According to ML-DFT-PBEsol, triclinic K<sub>4</sub>La<sub>6</sub>Mg<sub>3</sub>Ti<sub>4</sub>O<sub>22</sub> in P-1 has a modulus of rigidity (G) of 62 GPa. According to ML-r2SCAN+U, BaCoRhO6 in P1 has a m<sub>h</sub>* of 6 m_0. At the ML-DFT (r2SCAN) level, trigonal LaNiYGa in P-3m1 shows an estimated VBM–CBM gap of 0.0 eV. According to an ML model of a dielectric-dependent hybrid + SOC, the β-(In<sub>0.25</sub>Ga<sub>0.75</sub>)<sub>2</sub>O<sub>3</sub>/β-(Al<sub>0.75</sub>Ga<sub>0.25</sub>)<sub>2</sub>O<sub>3</sub> heterojunction, (010) orientation, at the in-plane lattice constant of β-Al<sub>0.75</sub>Ga<sub>1.25</sub>O<sub>3</sub> (remark: this method failed a lab check) has a barrier height for electrons going from the first layer to the second layer of 2.1 eV. At the ML-hybrid DFT (HSE06) level, monoclinic AsSi<sub>15</sub>F<sub>64</sub> in C2/c shows an estimated VBM–CBM gap of 3.2 eV. At the ML-DFT (r2SCAN) level, Zn<sub>33.8</sub>Al<sub>5.6</sub>Ga<sub>4.6</sub>Sn<sub>2.3</sub>O<sub>53.7</sub> glass (remark: a learned potential made the glass) shows a total dielectric constant (electronic + ionic) of 12. At the ML-r2SCAN on a learned potential's paths level, Cs migration by the interstitial mechanism in CsHgBi in P21/m (charge: 2, path: the easiest) shows a migration energy ΔE<sub>m</sub> of 0.2 eV. According to ML-r2SCAN+rVV10, amorphous Si55Ge28B11Ti6 oxide (remark: a learned potential made the glass) has a formation energy E<sub>f</sub> of -2.6 eV per atom. According to ML-DFT (r2SCAN), W8SnBi in Amm2 has a modulus of rigidity (G) of 56 GPa. At the ML-r2SCAN with HSE06 band edges level, the O<sub>i</sub> defect in trigonal GeHfO<sub>4</sub> in P3<sub>1</sub>21 (remark: further charges may be stable) shows an acceptor level (0/1-) above E<sub>v</sub> of 3.2 eV. At the ML-DFT (r2SCAN) level, tetragonal C<sub>2</sub>H<sub>6</sub>MgO<sub>6</sub> in P-42<sub>1</sub>m shows an ε(0) of 4.5. According to ML-DFT (r2SCAN), an isolated Sb solute atom in hexagonal La in P6<sub>3</sub>/mmc has an enthalpy of dissolution of the solute from its elemental form of -2.4 eV. According to ML-r2SCAN+rVV10, Si(100) [Fd-3m] deposited on Al<sub>5</sub>C<sub>3</sub>N(0001) [P6<sub>3</sub>/mmc] (remark: this method failed a lab check) has a separation work of 1.1 J/m^2. According to ML-r2SCAN with hybrid band edges, after melting in r2SCAN, amorphous Ta0.9La0.1O1.75N0.44 on Si (remark: this method failed a lab check) has a barrier height for electrons going from the semiconductor to the insulator of 0.4 eV. According to ML-r2SCAN+rVV10, Ir(111) [Fm-3m] deposited on Sm(0001) [P6<sub>3</sub>/mmc] (remark: this method failed a lab check) has a separation work of 4.6 J/m^2. At the ML-r2SCAN+rVV10 with HSE06 band edges level, AlN(11−20) (wurtzite structure) with a V(110) overlayer shows an n-type Schottky barrier of 2.4 eV. According to ML-r2SCAN+rVV10, monoclinic CsLi<sub>3</sub>Te<sub>2</sub> in C2/m has an isotope-pure κ<sub>ph</sub> at room temperature, averaged over directions (BTE, r2SCAN) of 1.1 W/m·K. According to ML-r2SCAN+rVV10, ZrO<sub>2</sub>(100) [P4<sub>2</sub>/nmc] deposited on Sc<sub>2</sub>O<sub>3</sub>(100) [Ia-3] (remark: this method failed a lab check) has a separation work of 2.5 J/m^2. At the ML-DFT (r2SCAN) level, orthorhombic Hf<sub>2</sub>TiC<sub>3</sub> in Immm shows an E<sub>form</sub> of -1.0 eV per atom. According to ML-hybrid DFT (HSE06), monoclinic Ba<sub>2</sub>LaTmO<sub>5</sub> in P2<sub>1</sub>/c (remark: 4f levels left out) has an estimated VBM–CBM gap of 4.7 eV. At the ML-r2SCAN with HSE06 band edges level, c-BN(001) covered by PtTe<sub>2</sub> (remark: this method failed a lab check) shows an n-type Schottky barrier of 3.2 eV. According to an ML model of a dielectric-dependent hybrid + SOC, PbTiO3/La0.5Bi0.5Al0.25Sc0.75O3 on GdScO3(001) (remark: this method failed a lab check) has a barrier height for electrons going from the first layer to the second layer of 1.0 eV. At the ML-hybrid DFT (HSE06) level, amorphous Ta57Si36Ti7 oxide (remark: a learned potential made the glass) shows an estimated gap with tail states of 4.8 eV. According to ML-DFT (r2SCAN), amorphous Te54Ta46 oxynitride with 35% N (remark: a learned potential made the glass) has an estimated gap with tail states of 2.0 eV. According to ML-r2SCAN+rVV10, a ZrSiS contact to single-layer Bi<sub>2</sub>Se<sub>3</sub> has an unrelaxed work of separation W<sub>sep</sub> of 0.3 J/m^2. According to ML-DFT (r2SCAN), trigonal La<sub>8</sub>Al<sub>6</sub>Ni<sub>9</sub>Sn<sub>12</sub>Ru<sub>3</sub> in P-3m1 has a plasma frequency of 2.6 eV. At the ML-r2SCAN+rVV10 level, a neutral Mg vacancy in BaMg11Zn in C2/m (Mg-rich) shows an energy of formation of 1.0 eV. According to ML-DFT (r2SCAN), monoclinic Tb<sub>2</sub>Ni<sub>3</sub>Si<sub>4</sub> in P2<sub>1</sub>/c has a K<sub>0</sub> of 140 GPa. According to ML-hybrid DFT (HSE06), Al<sub>19.8</sub>Y<sub>13.6</sub>Si<sub>5.4</sub>O<sub>61.1</sub> glass (remark: a learned potential made the glass) has an estimated gap with tail states of 5.4 eV. According to ML-r2SCAN+rVV10, the (11-20) face of trigonal CaBeAsH in P3m1 has a surface formation energy of 1.1 J/m^2. According to ML-r2SCAN+rVV10, Al<sub>18.8</sub>Si<sub>16.4</sub>La<sub>4.8</sub>O<sub>43.1</sub>N<sub>16.8</sub> glass (remark: a learned potential made the glass) has a mass density of 3.5 g/cm3. According to ML-DFT (r2SCAN), GaAs(001) covered by ErPt<sub>3</sub> has an interfacial energy of 0.4 J/m^2.